These calculated values have been blurred a little, so none is exact

| crystal | symmetry | system | method | remark | result |
|---|---|---|---|---|---|
| Ge | - | vacancy-assisted diffusion of substitutional antimony on germanium sites, q=-2, unpaired electrons: 1 | approximate HSE06 hybrid DFT | At the lowest form or the saddle a carrier is only weakly bound, and spreads over much of the supercell; The program warned of excitonic_instability at the lowest form or on the highest hop, so an electronic state may not be the lowest | 3D migration energy barrier E_m 0.72 eV |
| 4H-SiC | P6_3mc, hexagonal | interstitial phosphorus (P_i) diffusion, q=-1 | approximate HSE06 hybrid DFT | - | migration energy for two-dimensional diffusion in the (0 0 1) plane 1.68 eV |
| CdTe | F-43m | Al migration by the interstitial mechanism, zinc-blende, charge +1 | approximate r2SCAN meta-GGA | - | 3D migration energy barrier E_m 0.74 eV |
| GaP | F-43m | Si migration by the interstitial mechanism, zinc-blende, charge 0 | approximate HSE06 hybrid DFT | - | 3D migration energy barrier E_m 1.01 eV |
| AlN | - | interstitial phosphorus (P_i) diffusion, q=-1 | approximate r2SCAN meta-GGA | - | 3D migration energy barrier E_m 1.64 eV |
| β-Ga2O3 | C2/m, monoclinic | interstitial bromine (Br_i) diffusion, q=-1 | approximate HSE06 hybrid DFT | In r2SCAN a form with the displaced host atom further from the guest, or the host further rearranged, lies up to 0.2 eV below the lowest compact form | migration barrier along [0 1 0] 0.53 eV |
| tetragonal SnO | P4/nmm, tetragonal | interstitial chlorine (Cl_i) diffusion, q=-1 | approximate HSE06 hybrid DFT | - | migration energy for two-dimensional diffusion in the (0 0 1) plane 0.18 eV |
| GaN | - | interstitial antimony (Sb_i) diffusion, q=-1 | approximate HSE06 hybrid DFT | In r2SCAN a form with the displaced host atom further from the guest, or the host further rearranged, lies up to 0.3 eV below the lowest compact form | migration energy for two-dimensional diffusion in the (0 0 1) plane 2.56 eV |
| SnO2 | P42/mnm | C migration by the vacancy mechanism, rutile, on O's site, paired with a vacancy of O, charge 0, unpaired electrons: 2 | approximate HSE06 hybrid DFT | At the lowest form or the saddle a carrier is only weakly bound, and spreads over much of the supercell | migration barrier along [0 0 1] 1.83 eV |
| monoclinic HfO2 | P2_1/c, monoclinic | interstitial silver (Ag_i) diffusion, q=+1 | approximate r2SCAN meta-GGA | - | 3D migration energy barrier E_m 2.21 eV |
| zinc-blende ZnS | F-43m, cubic | vacancy-assisted diffusion of substitutional lithium on zinc sites, q=-3 | approximate r2SCAN meta-GGA | The guest and the vacancy have formal charges of one sign, so they may repel, and be kept together only by the definition | 3D migration energy barrier E_m 1.23 eV |
| cuprite Cu2O | Pn-3m, cubic | interstitial magnesium (Mg_i) diffusion, q=+2 | approximate r2SCAN meta-GGA | The lowest form's or the saddle's largest moves, in the smaller cell and then in HSE06, add up to over 0.8 Å, so HSE06's value is less sure | 3D migration energy barrier E_m 0.17 eV |
| bulk 2H-WSe2 | P6_3/mmc, hexagonal | interstitial sodium (Na_i) diffusion, q=+1 | approximate r2SCAN meta-GGA | r2SCAN's barrier changed by -0.11 eV from the smaller supercell to the larger, so it may not be converged in the cell's size | migration energy for two-dimensional diffusion in the (0 0 1) plane 1.38 eV |
| tetragonal SrTiO3 | I4/mcm, tetragonal | interstitial platinum (Pt_i) diffusion, q=+2 | approximate r2SCAN meta-GGA | - | 3D migration energy barrier E_m 3.83 eV |
| α-quartz GeO2 | P3_121, trigonal | interstitial nitrogen (N_i) diffusion, q=-1 | approximate r2SCAN meta-GGA | - | 3D migration energy barrier E_m 2.25 eV |
| bixbyite Y2O3 | Ia-3, cubic | interstitial titanium (Ti_i) diffusion, q=+2, unpaired electrons: 2 | approximate r2SCAN meta-GGA | - | 3D migration energy barrier E_m 1.8 eV |